These calculated values have been blurred a little, so none is exact

GeO2 [P3121], vacancy-mediated nitrogen diffusion, α-quartz, on O's site, paired with a vacancy of O, charge +1
functional: approximate r2SCAN
remark: r2SCAN's barrier changed by -0.34 eV from the smaller supercell to the larger, so it may not be converged in the cell's size; In r2SCAN a form with the empty site further from the guest, or the host further rearranged, lies up to 1.4 eV below the lowest compact form; The r2SCAN search in 243 sites also met a path whose top is at only about 2.0 eV
energy barrier for diffusion (excluding formation) (in all three dimensions): 3.02 eV

zinc-blende CdTe, nearest-neighbor pair of a V_Te vacancy and substitutional indium on the cadmium sublattice
functional: approximate HSE06
+1/-1 thermodynamic level (from VBM): 1.47 eV

α-Al2O3 [R-3c], nearest-neighbour configuration of the Ti-on-Al substitution and Ga occupying one Al site
functional: approximate HSE06
remark: some electrons of Ga_Al(-2) may be the host's own
Fermi-level-dependent binding energy at the conduction band's bottom: -0.98 eV

Hf0.5Zr0.5O2 in hafnia's polar orthorhombic form, with Hf and Zr in alternate (001) planes, complex of F substituting for O and a missing O atom
functional: approximate HSE06
binding energy (positive if they attract) (between neutral defects): 0.22 eV